# A fitted model's guesses for known or invented materials

When ZrY on amorphous HfO2 is calculated with ML-r2SCAN (remark: a learned potential made the glass; this method failed a lab check), the effective workfunction Φ_eff is 3.31 eV. When a single Zn ↔ Pm site swap in PmZn₂ in #63 (charge: 0) is calculated with ML-r2SCAN, the defect formation energy E_form of a closely spaced antisite pair is 2.16 eV. We ran ML-DD-RSH-CAM on a Sn atom occupying a Ga lattice site in GaSb (gallium antimonide) in #216 (remark: further charges may be stable) and found that its (0/+) level relative to the valence band maximum is 0.96 eV. We ran ML-r2SCAN on In2Cu18SnAu3 in P63/mmc and found that its ωp is 5.24 eV. We ran ML-HSE06 + spin-orbit coupling on the interface of AlₓGa₁₋ₓSb (x = 0.25) with In₀.₅Al₀.₅As₀.₆₂₅Sb₀.₃₇₅, strained to GaP (001) (remark: this method failed a lab check) and found that its VBO (Al₀.₂₅Ga₀.₇₅Sb relative to In₀.₅Al₀.₅As₀.₆₂₅Sb₀.₃₇₅) is 0.58 eV. We ran ML-r2SCAN on C₁₄H₃₀N₂O₁₄ in #2 (remark: without LO-TO splitting) and found that its maximum zone-center phonon frequency (no LO-TO splitting) is 3458 cm-1. When Te as a dilute alloying solute in Zr (zirconium) in #194 is calculated with ML-r2SCAN, the enthalpy of solution from the pure element is -1.09 eV. When Ca₄ZrSc₂O₉ in #70 is calculated with ML-r2SCAN, the ΔEf is -3.51 eV per atom. When amorphous Bi39Te38Ti23 oxide is calculated with ML-r²SCAN+rVV10 (remark: a learned potential made the glass), the ρ is 6.49 g/cm^3. When the Sb(0001)/IrO₂(101) interface is calculated with ML-r²SCAN+rVV10 (remark: this method failed a lab check), the W_sep is 1.25 J/m². When melt-quenched amorphous germanium-tellurium-selenium (37 at.% Ge, 36 at.% Te and 27 at.% Se) is calculated with ML-r²SCAN with HSE06's shift (remark: a learned potential made the glass; this method failed a lab check), the predicted Tauc optical gap is 0.70 eV. We ran ML-r²SCAN+U on Y₆Bi₁₇RhO₃₆ in #1 and found that its bulk modulus K is 51.6 GPa. When a VNi₃/InGaP₂(110) stack is calculated with ML-r²SCAN with HSE06 band edges (remark: this method failed a lab check), the Ec − EF at the interface is 0.80 eV. We ran ML-r2SCAN on a ScZn/InAlAs₂(110) stack and found that its interfacial energy σ is -0.53 J/m². We ran ML-r²SCAN+rVV10 on Co₃C₂₄F₂ in #191 and found that its ΔEf is -0.11 eV per atom. When Nb(110) on top of Hf(101̄0) is calculated with ML-r²SCAN+rVV10 (remark: this method failed a lab check), the W_sep is 4.03 J/m².